A fitted model's guesses for possibly hypothetical materials (not simulated directly)

Calculations on Ag₇AcSe₄O₁₀ (space group P2₁/c, monoclinic) with ML-r²SCAN+U, with HSE06's ε∞ yield a static dielectric constant ε0 of 10.4.
Calculations on PbPr6O4(AsO4)4 (space group P-1) with ML-HSE yield a static dielectric constant ε0 of 17.8.
With ML-r²SCAN+U and HSE06, we obtain for PtMgSr₃O₆ (space group R3̄c, rhombohedral) a static dielectric constant ε0 of 11.5.
Calculations on Mo₂AlBa₅O₁₁ (space group Pnma, orthorhombic) with ML-r²SCAN+U, with HSE06's ε∞ yield a static dielectric constant ε0 of 21.0.
With ML-r²SCAN, we obtain for UCs₂Se₃ (space group C2/m, monoclinic) a static dielectric constant ε0 of 11.6.
Calculations on Tl2Ca3Cl8 (space group R-3m) with ML-r²SCAN and r²SCAN+rVV10 yield a static dielectric constant ε0 of 7.7.
With ML-r²SCAN and HSE06, we obtain for BaGeIrO6 (space group P-31c) a static dielectric constant ε0 of 14.3.
With ML-r²SCAN and r²SCAN+rVV10, we obtain for MgAgRbS₂ (space group P1̄, triclinic) a static dielectric constant ε0 of 8.3.
Calculations on HfZn₂GeO₆ (space group C2/m, monoclinic) with ML-r²SCAN yield a static dielectric constant ε0 of 19.7.
With ML-r²SCAN, we obtain for Al₃BiLa₂O₉ (space group P3̄c1, trigonal) a static dielectric constant ε0 of 44.8.
With ML-r²SCAN and r²SCAN+rVV10, we obtain for InBeAsSe (space group R3m, rhombohedral) a static dielectric constant ε0 of 11.0.
With ML-r²SCAN+U, with HSE06's ε∞, we obtain for PbMnO₄ (space group P2/c, monoclinic) a static dielectric constant ε0 of 21.0.